Surrogate-model predictions

Ti2GaN(0001) grown on B6O(10-11) / ML-r²SCAN+rVV10 (remark: this method failed a lab check: work of separation) / W_sep 5.43 J/m^2
YPd3(111) grown on ScSi(001) / ML-r²SCAN+rVV10 / W_sep 2.81 J/m^2
CuZn(110) in contact with MoB(110) (α-MoB structure) / ML-r²SCAN+rVV10 (remark: this method has passed no lab check, and failed one on pairs that react) / W_sep 3.06 J/m^2
Ni3P(110) grown on PbSe(100) / ML-r²SCAN+rVV10 (remark: this method failed a lab check: work of separation) / W_sep 1.23 J/m^2
LiPb(01-12) grown on SiO2(100) (I-42d) / ML-r²SCAN+rVV10 (remark: this method failed a lab check: work of separation) / W_sep 1.83 J/m^2
Sb(0001) grown on NbPd3(101) / ML-r²SCAN+rVV10 / W_sep 2.95 J/m^2
HfB2(10-11) grown on YbIn(110) / ML-r²SCAN+rVV10 / W_sep 2.47 J/m^2
tetragonal MoO2(101) grown on ZrIr3(110) / ML-r²SCAN+rVV10 / W_sep 3.18 J/m^2
MgO2H2(0001) grown on Ba2PCl(01-12) / ML-r²SCAN+rVV10 / W_sep 0.45 J/m^2
NiB(111) grown on tetragonal PbTiO3(100) / ML-r²SCAN+rVV10 (remark: this method failed a lab check: work of separation) / W_sep 1.29 J/m^2
Zn(0001) on Mo-ended Mo3Si(110) (A15 structure) / ML-r²SCAN+rVV10 (remark: this method has passed no lab check, and failed one on pairs that react) / W_sep 3.77 J/m^2
Pm-3m YMg(100) on Pnnm CuSe2(001) / ML-r²SCAN+rVV10 / W_sep 4.76 J/m^2
Cu2SnTe3(010) grown on VN(100) / ML-r²SCAN+rVV10 / W_sep 0.6 J/m^2
ZrB12(100) grown on BaSnF6(10-10) / ML-r²SCAN+rVV10 (remark: this method failed a lab check: work of separation) / W_sep 0.82 J/m^2
TiAl(001) grown on YPt3(100) / ML-r²SCAN+rVV10 / W_sep 6.7 J/m^2
Hf(0001) grown on RbSmS2(0001) / ML-r²SCAN+rVV10 (remark: this method failed a lab check: work of separation) / W_sep 0.33 J/m^2
Pm-3m ScF3(100) on Fd-3m MgAl2O4(100) / ML-r²SCAN+rVV10 / W_sep 2.56 J/m^2
ZrW2(110) grown on PbTe(110) / ML-r²SCAN+rVV10 (remark: this method failed a lab check: work of separation) / W_sep 2.2 J/m^2
P63/mmc Nb2GaC(0001) on Pa-3 FeS2(100) / ML-r²SCAN+rVV10 (remark: this method failed a lab check: work of separation) / W_sep 3.08 J/m^2
Pm-3m ScPt3(111) on P63/mmc Re(0001) / ML-r²SCAN+rVV10 / W_sep 5.07 J/m^2
Pnma Sr3GeO(100) on Pm-3m Ca3SnO(110) / ML-r²SCAN+rVV10 / W_sep 1.78 J/m^2
P4/mmm FePt(100) on Cmcm BaZnOS(001) / ML-r²SCAN+rVV10 (remark: this method failed a lab check: work of separation) / W_sep 1.18 J/m^2
Nb5B6(010) grown on Mo3B2(100) / ML-r²SCAN+rVV10 / W_sep 6.09 J/m^2
Si(100) grown on SrMg2As2(0001) / ML-r²SCAN+rVV10 / W_sep 1.06 J/m^2
P42/mnm MgTa2O6(101) on I-42d ZnCN2(110) / ML-r²SCAN+rVV10 / W_sep 0.6 J/m^2
ThIr5(0001) grown on CoSn2(110) / ML-r²SCAN+rVV10 / W_sep 4.2 J/m^2
Mo(100) grown on InSb(110) / ML-r²SCAN+rVV10 (remark: this method failed a lab check: work of separation) / W_sep 2.59 J/m^2
Pnma HfSi(001) on Cmcm ScGe(010) / ML-r²SCAN+rVV10 / W_sep 2.18 J/m^2
NiB(010) grown on InAs(110) / ML-r²SCAN+rVV10 (remark: this method failed a lab check: work of separation) / W_sep 1.21 J/m^2
Au(100) grown on Mg2GeO4(111) / ML-r²SCAN+rVV10 (remark: this method failed a lab check: work of separation) / W_sep 1.44 J/m^2
Fd-3m ZnGa2O4(100) on F-43m VFeSb(100) / ML-r²SCAN+rVV10 / W_sep 2.53 J/m^2
Nb3Al2C(110) grown on Ni2Si(001) / ML-r²SCAN+rVV10 / W_sep 4.16 J/m^2